formula	theory	remark	electron Schottky barrier [eV]
hexagonal Hf (10-10)/orthorhombic BaCO3 (001)	ML-r2SCAN+rVV10 with HSE06 band edges	this method failed a lab check	1.0
Fm-3m Ir2P(110) on P21/m HfS3(001)	ML-r2SCAN+rVV10 with HSE06 band edges	this method failed a lab check	0.3
hexagonal ZrB2 (11-20)/rock-salt TbN (100)	ML-r2SCAN+rVV10 with HSE06 band edges	this method failed a lab check; 4f levels left out	-0.2
Fm-3m Pt(110) on Fm-3m CaO(100), fit 2	ML-r2SCAN+rVV10 with HSE06 band edges	this method failed a lab check	2.8
hexagonal Ti (0001)/monoclinic V2O5 (001)	ML-r2SCAN+rVV10 with HSE06 band edges	this method failed a lab check	0.2
fcc Pt (111)/rhombohedral Sb2Te2Se (0001)	ML-r2SCAN+rVV10 with HSE06 band edges	this method failed a lab check	-0.1
I4/m Zr5Te4(110) on P42/mnm MgF2(100)	ML-r2SCAN+rVV10 with HSE06 band edges	this method failed a lab check	1.7
cubic Ni3Ge (111)/cubic CdTe (100)	ML-r2SCAN+rVV10 with HSE06 band edges	this method failed a lab check	0.4
cubic HoTl (110)/orthorhombic BaSiO3 (001)	ML-r2SCAN+rVV10 with HSE06 band edges	this method failed a lab check; 4f levels left out	0.8
hexagonal LaGa2 (0001)/cubic SrSe (100)	ML-r2SCAN+rVV10 with HSE06 band edges	this method failed a lab check	0.3
WC-type ZrTe (10-10)/hexagonal GaN (0001)A	ML-r2SCAN+rVV10 with HSE06 band edges	this method failed a lab check	0.5
Pm-3m VRh3(100) on P4/nmm Bi2OS2(001)	ML-r2SCAN+rVV10 with HSE06 band edges	this method failed a lab check	-0.4